{"compound": "orthorhombic Ca2Zn5Si(113) surface", "space_group": "Amm2, No. 38", "method": "ML-r2SCAN meta-GGA", "surface energy [J/m²]": 0.9}
{"compound": "AlAs0.875P0.125/Cd0.4375Mg0.5625S0.8125Se0.1875 on Ge(110)", "method": "ML-HSE06+SOC", "remark": "this method failed a lab check", "electron barrier from the first layer into the second [eV]": -0.3}
{"compound": "Sc6Bi5Te", "space_group": "P-62m", "method": "ML-r2SCAN meta-GGA", "estimated band gap [eV]": 0.0}
{"compound": "tetragonal BiPd2Sn(110) surface", "space_group": "I-42d, No. 122", "method": "ML-r2SCAN meta-GGA", "work function [eV]": 4.4}
{"compound": "rhombohedral C8H8N2OS(0001) surface", "space_group": "R3m, No. 160", "method": "ML-r2SCAN+rVV10", "ionization energy [eV]": 5.1}
{"compound": "Zr2O2(TeO3)", "space_group": "Aem2", "system": "(100) surface", "method": "ML-r2SCAN meta-GGA", "surface energy [J/m²]": 0.5}
{"compound": "monoclinic Ag2Al2TeS3", "space_group": "C2, No. 5", "system": "oxygen replacing tellurium (O_Te), in the growth regime where the defect forms most readily", "method": "ML-r2SCAN with HSE06 band edges", "remark": "further charges may be stable", "formation energy with Fermi level in mid gap [eV]": 1.7}
{"compound": "lanthanum(001) on Hf-terminated orthorhombic perovskite-structured strontium hafnate (010)", "method": "ML-r2SCAN+rVV10", "remark": "this method failed a lab check", "work of separation [J/m²]": 1.9}
{"compound": "orthorhombic BaSnSi2O6", "space_group": "Cmcm, No. 63", "method": "ML-HSE06 hybrid DFT", "estimated band gap [eV]": 4.6}
{"compound": "a-SiO2/a-HfO2 (oxide layer: 75% Ti + 25% Zr)", "method": "ML-r2SCAN meta-GGA", "remark": "a learned potential made the glass; this method failed a lab check; the HfO2 is largely crystalline", "threshold shift [V]": -0.07}
{"compound": "a-In20.7Ta13.8O65.5", "method": "ML-r2SCAN meta-GGA", "remark": "a learned potential made the glass", "static dielectric constant": 18}
{"compound": "Mn2Ga6Fe16Ge3B6", "space_group": "P-3m1", "system": "(11-20) surface", "method": "ML-r2SCAN meta-GGA", "work function [eV]": 4.5}
{"compound": "cubic cadmium sulfide (111)A covered by kagome CoSn(0001)", "method": "ML-r2SCAN+rVV10 with HSE06 band edges", "remark": "this method failed a lab check", "electron barrier [eV]": 0.3}
{"compound": "rhombohedral PbScS3(0001) surface", "space_group": "R-3, No. 148", "system": "from the bulk band edges", "method": "ML-r2SCAN+rVV10", "ionization energy [eV]": 5.3}
{"compound": "monoclinic Fe3IrAs8", "space_group": "P2/m, No. 10", "method": "ML-HSE06 hybrid DFT", "estimated band gap [eV]": 0.0}
{"compound": "interface of strontium hafnate with Pb0.5Ba0.5TiO3, (001) orientation, at the in-plane lattice constant of SrTiO3", "method": "an ML model of a dielectric-dependent hybrid+SOC", "remark": "this method failed a lab check", "hole barrier from the first layer into the second [eV]": -1.4}
{"compound": "monolayer MoSi2N4 on HfN(100)", "method": "ML-r2SCAN+rVV10 with HSE06 band edges", "remark": "this method failed a lab check", "electron barrier [eV]": -0.1}
{"compound": "monoclinic Mo3IrSI15F(10-2) surface", "space_group": "P2_1, No. 4", "system": "from the bulk band edges", "method": "ML-HSE06 hybrid DFT", "ionization energy [eV]": 6.5}
{"compound": "hexagonal SrErAl3GeO3Cl4", "space_group": "P6_3mc, No. 186", "method": "ML-r2SCANh", "remark": "without LO-TO splitting", "highest zone-center phonon [cm⁻¹]": 859}
{"compound": "triclinic SrSn7P10", "space_group": "P1, No. 1", "system": "arsenic replacing phosphorus (As_P)", "method": "ML-HSE06 hybrid DFT", "remark": "further charges may be stable", "transition level above valence band (0/-1) [eV]": 1.4}
{"compound": "cubic Na2IrBr6", "space_group": "Fm-3m, No. 225", "method": "ML-r2SCAN+rVV10", "plasma frequency [eV]": 1.5}
{"compound": "AlTaO4", "space_group": "P2/c", "method": "ML-r2SCAN meta-GGA", "mean linear thermal expansion at 300 K [ppm/K]": 5}
{"compound": "orthorhombic LaRuIn4", "space_group": "Pmma, No. 51", "method": "ML-r2SCAN meta-GGA", "formation energy [eV per atom]": -0.4}
{"compound": "amorphous Ta72As28 oxide", "method": "ML-r2SCAN meta-GGA", "remark": "a learned potential made the glass", "estimated gap with tail states [eV]": 3.6}